Estimates for ideal, clean interfaces

formula & method & remark & work of separation [J/m²] \\
\hline
Pm-3m Cu3Au(100) on Pm-3m TiRu(111) & ML-r2SCAN+rVV10 & - & 3.89 \\
Pnma SrSnO$_3$(001) on Pnma LaScO$_3$(001) & ML-r2SCAN+rVV10 & - & 3.1 \\
P-3m1 Ta$_2$C(0001) on Pm-3m ZrRh$_3$(111) & ML-r2SCAN+rVV10 & - & 5.46 \\
P6$_3$/mcm Ti$_5$Si$_3$(10-11) on P6$_3$/m Ti$_3$Se$_4$(11-20) & ML-r2SCAN+rVV10 & - & 2.05 \\
I4/mmm Y$_2$BiO$_2$(103) on P6$_3$/mmc Tm(0001) & ML-r2SCAN+rVV10 & - & 2.2 \\
Cmc2$_1$ Rb$_2$S$_3$(110) on Pmn2$_1$ Cu$_2$MgSiS$_4$(010) & ML-r2SCAN+rVV10 & - & 0.45 \\
CuAl2-structured Ta$_2$Si(112) covered by Al(001) & ML-r2SCAN+rVV10 & this method has passed no lab check, and failed one on pairs that react & 3.2 \\
Pm-3m Ni$_3$Si(110) on Fm-3m Co$_2$FeAl(110) & ML-r2SCAN+rVV10 & - & 4.3 \\
B-terminated aluminium diboride-structured NbB$_2$(0001) covered by TiN(001) & ML-r2SCAN+rVV10 & this method has passed no lab check, and failed one on pairs that react & 2.08 \\
Pnma Sr2Si(010) on P21/m In6S7(001) & ML-r2SCAN+rVV10 & - & 1.63 \\
Pm-3m NbIr3(100) on P4/nmm LaCuOS(101) & ML-r2SCAN+rVV10 & this method failed a lab check: work of separation & 2.39 \\
Pm-3m SrTl(110) on I-42m Cu$_2$HgGeS$_4$(001) & ML-r2SCAN+rVV10 & this method failed a lab check: work of separation & 1.16 \\
Pa-3 PtP$_2$(100) on C2/m Al$_2$O$_3$(100) & ML-r2SCAN+rVV10 & - & 0.4 \\
I41/amd Sn(100) on Pnma LaRhO3(001) & ML-r2SCAN+rVV10 & this method failed a lab check: work of separation & 1.75 \\
P6$_3$/mmc CuAlO$_2$(10-10) on I-42d CdSnP$_2$(110) & ML-r2SCAN+rVV10 & - & 0.69 \\
Ar(111) with a K₂PtCl₄(111) overlayer & ML-r2SCAN+rVV10 & - & 0.07 \\
Fm-3m DyH$_2$(111) on P6$_3$/mmc GaSe(0001) & ML-r2SCAN+rVV10 & this method failed a lab check: work of separation & 0.83 \\
I-42d ZnSnAs$_2$(110) on Pnma SrZrO$_3$(001) & ML-r2SCAN+rVV10 & - & 1.14 \\
P6$_3$/mmc V$_2$AlC(0001) on F-43m CuI(100) & ML-r2SCAN+rVV10 & this method failed a lab check: work of separation & 2.06 \\
Pnma MoGe2(101) on Im-3m Na(110) & ML-r2SCAN+rVV10 & - & 1.42 \\
Pm-3m HoHg(110) on Fm-3m Rb$_2$Te(110) & ML-r2SCAN+rVV10 & this method failed a lab check: work of separation & 0.66 \\
MnP-structured NiSi(210) covered by Sr(001) & ML-r2SCAN+rVV10 & this method has passed no lab check, and failed one on pairs that react & 2.23 \\
P-3m1 Pr$_2$O$_3$(0001) on I4/mmm Bi$_2$O$_2$Te(101) & ML-r2SCAN+rVV10 & - & 0.69 \\
Fd-3m LaPt$_2$(111) on Pm-3m TmMg(110) & ML-r2SCAN+rVV10 & - & 2.68 \\